Ag<sub>3</sub>Sb [Pmm2] by ML-DFT (r2SCAN) => elastic tensor component C<sub>44</sub> 16.7 GPa
Sr<sub>3</sub>BCNCl<sub>2</sub> [Pnma] by ML-DFT (r2SCAN) => elastic tensor component C<sub>44</sub> 17.6 GPa
YLu4SnSe2O2 [Cmcm] by ML-r2SCAN+rVV10 => elastic tensor component C<sub>44</sub> 36.2 GPa
La<sub>2</sub>MgSnO<sub>6</sub> [P2<sub>1</sub>/c] by ML-DFT (r2SCAN) => elastic tensor component C<sub>44</sub> 90.8 GPa
Mn<sub>3</sub>Rh [Pm-3m] by ML-DFT (r2SCAN) => elastic tensor component C<sub>44</sub> 110.1 GPa
Ga<sub>4</sub>GeSb<sub>2</sub>Te [I-42m] by ML-r2SCAN+rVV10 => elastic tensor component C<sub>44</sub> 42.7 GPa
CaNiIn<sub>5</sub> [P312] by ML-DFT (r2SCAN) => elastic tensor component C<sub>44</sub> 29.8 GPa
Sc2MnPd5 [Pbam] by ML-DFT (r2SCAN) => elastic tensor component C<sub>44</sub> 76.4 GPa
TaRh2Pd [P4/mmm] by ML-DFT (r2SCAN) => elastic tensor component C<sub>44</sub> 158.5 GPa
BaGaN [C222] by ML-DFT (r2SCAN) => elastic tensor component C<sub>44</sub> 26.4 GPa
Mg<sub>3</sub>TiRh<sub>4</sub> [R-3m] by ML-DFT (r2SCAN) => elastic tensor component C<sub>44</sub> 71.0 GPa
AgMg<sub>2</sub>ScSe<sub>4</sub> [I-42m] by ML-r2SCAN+rVV10 and r2SCAN => elastic tensor component C<sub>44</sub> 13.3 GPa
CuIr<sub>2</sub>Al<sub>6</sub> [Immm] by ML-DFT (r2SCAN) => elastic tensor component C<sub>44</sub> 58.1 GPa
Ba<sub>2</sub>NaMnBr<sub>6</sub> [C2/m] by ML-r2SCAN+U => elastic tensor component C<sub>44</sub> 11.5 GPa
Ta<sub>4</sub>Mn<sub>2</sub>Ga<sub>12</sub>Ni<sub>21</sub> [P4/mmm] by ML-DFT (r2SCAN) => elastic tensor component C<sub>44</sub> 105.4 GPa
Zr<sub>3</sub>Ru<sub>2</sub>Cu [P4/mmm] by ML-DFT (r2SCAN) => elastic tensor component C<sub>44</sub> 60.3 GPa